Output of a DFT surrogate for real and hypothetical materials:

ML-r2SCAN run on crystalline IrTa on amorphous Al2O3 with 4.5 O/nm² between them (remark: a learned potential made the glass; this method failed a lab check) finished: effective work function = 4.75 eV